{"formula": "RhSi₂Al", "sg": "Cmmm, no. 65", "case": "(010) surface plane", "xc": "ML-RPBE", "E_ad of C using RPBE [eV]": 2.97}
{"formula": "Pm-3m NbIr3(110) on Fm-3m LiCl(100)", "xc": "ML-r2SCAN+rVV10 with HSE06 band edges", "remark": "this method failed a lab check", "n-type barrier height [eV]": 3.50}
{"formula": "MoGaO₃", "sg": "R3̄, no. 148", "case": "(101̄7) surface plane", "xc": "ML-r2SCAN+U", "surface energy [J/m²]": 1.48}
{"formula": "C₁₂H₃₆Br₂P₄Tc", "sg": "I4̄2m, no. 121", "xc": "ML-r2SCAN+rVV10", "hole effective mass [m0]": 30.4}
{"formula": "ZnSr₁₁As₁₂P₂", "sg": "R3, no. 146", "xc": "ML-HSE06", "electronic dielectric constant": 8.4}
{"formula": "CdH₄TeO₆", "sg": "Pna2₁, no. 33", "xc": "ML-r2SCAN+rVV10", "electron effective mass m* [m0]": 0.44}
{"formula": "FeSi₉WS₁₉", "sg": "I4/mmm, no. 139", "xc": "ML-r2SCAN+rVV10", "shear modulus G [GPa]": 12.8}
{"formula": "ZrW2O8", "sg": "P213", "case": "W on Zr's site", "xc": "ML-r2SCAN with HSE06 band edges", "remark": "further charges may be stable", "trap level E_t − E_v (0/-) [eV]": 4.16}
{"formula": "Zr₃Al₃Sc₂", "sg": "Pmmm, no. 47", "xc": "ML-r2SCAN", "E_f [eV/atom]": -0.37}
{"formula": "IrAg", "sg": "Pmma, no. 51", "case": "(111) surface plane", "xc": "ML-r2SCAN", "E_vac − E_F [eV]": 4.73}
{"formula": "AlBe₃AsTe₃", "sg": "P3m1, no. 156", "xc": "ML-r2SCAN+rVV10", "electron effective mass m* [m0]": 0.40}
{"formula": "TlFeNO₃Cl₃", "sg": "P6₃/mmc, no. 194", "xc": "ML-r2SCAN", "electron effective mass m* [m0]": 15.5}
{"formula": "glassy germanium-arsenic-tellurium (7 at.% Ge, 15 at.% As and 78 at.% Te)", "xc": "ML-r2SCAN+D3", "remark": "a learned potential made the glass", "estimated bandgap without tail states [eV]": 0.92}
{"formula": "silicon disulfide (100) [Ibam] on a molybdenum diselenide (0001) [P6₃/mmc] substrate", "xc": "ML-r2SCAN+rVV10 with HSE06 band edges", "valence band step from MoSe₂ to SiS₂ [eV]": -1.59}
{"formula": "F-terminated diamond(110) covered by cobalt aluminide", "xc": "ML-r2SCAN", "energy per unit interface area [J/m²]": -3.21}
{"formula": "Sc2TiN2", "sg": "P21/m", "xc": "ML-r2SCAN", "bulk modulus B [GPa]": 157}